# Values estimated by a neural network for possibly hypothetical materials (not simulated directly)

ML-r²SCAN run on lithium hafnium nitride LiHfN7 (space group P2_12_12_1) finished: static dielectric constant = 11
ML-r2SCAN and r2SCAN+rVV10 run on Be2Zn2CdHgSe6 (space group R3) finished: static dielectric constant = 11
ML-r2SCAN and r2SCAN+rVV10 run on Ga2SeO2 (space group I4_1md) finished: static dielectric constant = 8
ML-HSE06+D3 run on Sc2Te2Se (space group P6_3/mmc) finished: static dielectric constant = 19
ML-r2SCAN+rVV10 and HSE06 run on C32H26F10N2O4 (space group P-1) finished: static dielectric constant = 3.7
ML-r2SCAN+U and HSE06 run on NbSbO4 (space group C2/m) finished: static dielectric constant = 35
ML-PBE0 run on SrY2O4 (space group Cmcm) finished: static dielectric constant = 18
ML-r2SCAN and r2SCAN+rVV10 run on Na2Al2Cd4InGa3Te12 (space group Fdd2) finished: static dielectric constant = 12
ML-r2SCAN+U and HSE06 run on cesium silver aluminum fluoride CsAgAlF6 (space group Pnma) finished: static dielectric constant = 7
ML-r²SCAN run on strontium magnesium fluoride Sr2Mg3F10 (space group C2/m) finished: static dielectric constant = 10
ML-r2SCAN and PBEsol+U run on potassium cobalt sulfide K2Co3S4 (space group Fmmm) finished: static dielectric constant = 10
ML-r²SCAN run on strontium hafnium zirconium oxide Sr3HfZrO7 (space group P2_1) finished: static dielectric constant = 28
ML-r2SCAN+U+rVV10 and HSE06 run on MnO(SeO3)·Sr2O (space group P-1) finished: static dielectric constant = 10
ML-r2SCANh run on BiAsO4 (space group C2/c) finished: static dielectric constant = 25
ML-r²SCAN run on nickel calcium oxide NiCa3O4 (space group P3m1) finished: static dielectric constant = 14
ML-r2SCAN+U and HSE06 run on magnesium zinc nickel oxide Mg24ZnNi7O32 (space group Pm-3m) finished: static dielectric constant = 10
ML-r²SCAN run on Ba3Pb2(GaO3)3Br (space group C222_1) finished: static dielectric constant = 19
ML-r²SCAN run on K2As2O4 (space group Pbam) finished: static dielectric constant = 7
ML-HSE06 run on K3Na3Sc2In4O12 (space group C2/m) finished: static dielectric constant = 12
ML-r2SCAN and r2SCAN+rVV10 run on rubidium potassium sulfide RbKS (space group Pnma) finished: static dielectric constant = 8
ML-r²SCAN run on Sc21Ga8B3N32 (space group P2_1/c) finished: static dielectric constant = 30
ML-r²SCAN run on Ca2NI (space group P6_3/mmc) finished: static dielectric constant = 14
ML-r²SCAN run on CdSiP5 (space group C2/m) finished: static dielectric constant = 14
ML-r²SCAN run on cesium potassium iridium oxide Cs2K2IrO4 (space group C2/m) finished: static dielectric constant = 9
ML-r2SCAN and r2SCAN+rVV10 run on As2Se5 (space group Fdd2) finished: static dielectric constant = 8
ML-r2SCAN and r2SCAN+rVV10 run on C3H16F7N (space group P6_3) finished: static dielectric constant = 4.1
ML-r2SCAN and r2SCAN+rVV10 run on KAuCl4 (space group C2/c) finished: static dielectric constant = 5.1
ML-r2SCAN+U and HSE06 run on barium yttrium indium oxide Ba6Y2In4O15 (space group P2/c) finished: static dielectric constant = 22
ML-HSE06 run on Tl2Ag2HfTe4 (space group P42/mcm) finished: static dielectric constant = 19
ML-r2SCAN and r2SCAN+rVV10 run on aluminum antimonide AlSb (space group P6_3mc) finished: static dielectric constant = 11
ML-r2SCAN0 run on Gd24ScGa7O48 (space group Cm) finished: static dielectric constant = 13
ML-r2SCAN and r2SCAN+rVV10 run on Ba3MnPSe3S3 (space group Cc) finished: static dielectric constant = 11